Predictions of a model fitted to DFT for real and hypothetical materials (not first-principles results):

Compound & Method & Remark & Conduction band discontinuity (barrier for electrons) [eV] \\
\hline
amorphous Al0.6Sr0.4O1.3 on 4H-SiC & ML-r²SCAN with hybrid band edges & a learned potential made the glass; this method failed a lab check & 0.70 \\
amorphous Tm$_{0.9}$Zn$_{0.1}$O$_{1.45}$ on a Ga$_2$AsSb substrate & ML-r²SCAN with hybrid band edges & a learned potential made the glass; this method failed a lab check; 4f levels left out & 2.16 \\
amorphous Pr$_{0.6}$Zr$_{0.4}$O$_{1.03}$N$_{0.44}$ on a 3C-SiC substrate & ML-r²SCAN with hybrid band edges & a learned potential made the glass; this method failed a lab check; 4f levels left out & 1.77 \\
amorphous Tb0.6Ge0.4O1.7 on Ge & ML-r²SCAN with hybrid band edges & a learned potential made the glass; this method failed a lab check; 4f levels left out & 2.18 \\
amorphous La$_{0.5}$Ti$_{0.5}$O$_{1.07}$N$_{0.46}$ on a Si substrate & ML-r²SCAN with hybrid band edges & a learned potential made the glass; this method failed a lab check & 0.86 \\
amorphous Cr1O1.29N0.14 on 4H-SiC & ML-r²SCAN with hybrid band edges & a learned potential made the glass; this method failed a lab check & 0.04 \\
amorphous HfSrO$_3$ on a 4H-SiC substrate & ML-r²SCAN with hybrid band edges & a learned potential made the glass; this method failed a lab check & 0.21 \\
amorphous Ta$_{0.6}$Ti$_{0.4}$O$_{2.3}$ on a GaN substrate & ML-r²SCAN with hybrid band edges & a learned potential made the glass; this method failed a lab check & 0.97 \\
amorphous Nb$_{0.9}$Pr$_{0.1}$O$_{2.4}$ on a 4H-SiC substrate & ML-r²SCAN with hybrid band edges & a learned potential made the glass; this method failed a lab check; 4f levels left out & -0.17 \\
amorphous Sm2Zn2O5 on Si & ML-r²SCAN with hybrid band edges & a learned potential made the glass; this method failed a lab check; 4f levels left out & 0.58 \\
amorphous B$_{0.5}$Zn$_{0.5}$O$_{0.91}$N$_{0.23}$ on a 4H-SiC substrate & ML-r²SCAN with hybrid band edges & a learned potential made the glass; this method failed a lab check & 0.36 \\
amorphous Zr$_{0.8}$Nb$_{0.2}$O$_{2.1}$ on a 4H-SiC substrate & ML-r²SCAN with hybrid band edges & a learned potential made the glass; this method failed a lab check & -0.01 \\